Machine-learning estimates, not calculations

Pm-3m LaPb3(110) on I4/mcm Nb5Ge3(110) | estimated r²SCAN+rVV10 | work of separation: 2.34 J/m²
KSnAs (10-10) covered by SrHCl (001) | estimated r²SCAN+rVV10 | work of separation: 0.27 J/m²
P21/c Co2Al9(001) on P42/mnm GeO2(100) | estimated r²SCAN+rVV10 (remark: this method failed a lab check: work of separation) | work of separation: 1.95 J/m²
GdAlO3 (110) covered by HfMo2 (111) | estimated r²SCAN+rVV10 (remark: this method failed a lab check: work of separation) | work of separation: 2.66 J/m²